We used a machine-learned model to estimate what the named method would give for every value below; these are not calculations or measurements. Some random noise has been added.

Result for the Sb-on-Si substitution at the interface of SiGe(110) with an overlayer of NiGe (remark: an idealized interface), ML-estimated r2SCAN level, dopant segregation energy (positive if the dopant prefers the semiconductor interior to every interface site): -1.62 eV.
Density functional theory with ML-estimated r2SCAN puts the segregation energy (energy change on moving the dopant from inside the semiconductor to its most stable interface site) for the Hf/Si(001) interface with an interstitial Cr atom (remark: an idealized interface) at -2.0 eV.
Evaluating the segregation energy (negative when the best interface site is more stable than a site inside the semiconductor) for interstitial Hf at an interface site in the CaSi/SiGe(001) stack (remark: an idealized interface) with ML-estimated r2SCAN gives -1.4 eV.
For the dopant segregation energy (positive if the dopant prefers the semiconductor interior to every interface site) for the As-on-Si substitution at the buried interface of amorphous Hf0.6Mg0.4O1.6-covered Si(001) (remark: an idealized interface; a learned potential made the glass), the ML-estimated r2SCAN value is -0.5 eV.
Turning to B at a site normally held by Ge at the interface that Ge(001) forms with ZrGe (remark: an idealized interface), the ML-estimated r2SCAN segregation energy (minimum dopant energy over interface sites minus its energy within the semiconductor) amounts to about -0.4 eV.
Evaluating the interfacial dopant segregation energy for an interface between V5Si3 (relaxed from COD 1539602) and SiGe(001) containing the Co interstitial (remark: an idealized interface) with ML-estimated r2SCAN gives about -2.8 eV.
ML-estimated r2SCAN best-site segregation energy for an extra Nb atom between lattice sites where amorphous Y2O3 meets Si(001) (remark: an idealized interface; a learned potential made the glass): 0.0 eV.
ML-estimated r2SCAN puts the interfacial segregation energy for the Si-on-Ge substitution at the interface of Ge(001) with an overlayer of Nb5Si3 (relaxed from COD 1528784) (remark: an idealized interface) at -0.2 eV.
Estimated segregation energy (energy change on moving the dopant from inside the semiconductor to its most stable interface site) for one B atom in an interstitial position at an interface site in the amorphous ZrO1.71N0.19/SiGe3(001) stack (remark: an idealized interface; a learned potential made the glass) (ML-estimated r2SCAN): about -3.7 eV.
For a system consisting of a single Ta interstitial at the interface of Si(110) with an overlayer of Ta3Au (remark: an idealized interface), the ML-estimated r2SCAN dopant segregation energy is about -3.69 eV.
